# Approximate values from a learned model

| crystal | space group | system | functional | remark | result |
|---|---|---|---|---|---|
| CuLa<sub>2</sub>Se<sub>4</sub>(11-1) surface | P2<sub>1</sub>/c | - | ML-DFT-r2SCAN | - | IP 5.03 eV |
| SmFeO<sub>3</sub> (samarium orthoferrite) | Pm | (101) surface | ML-r2SCAN+U | 4f levels left out | IP 5.40 eV |
| glassy 98TiO<sub>2</sub>·2ZnO | - | - | ML-r2SCAN+rVV10 | a learned potential made the glass | elastic modulus 123 GPa |
| La<sub>2</sub>Sr<sub>3</sub>Ge<sub>3</sub>S<sub>12</sub> | Ia-3d | - | ML-DFT-r2SCAN | - | bulk modulus B<sub>0</sub> 49.7 GPa |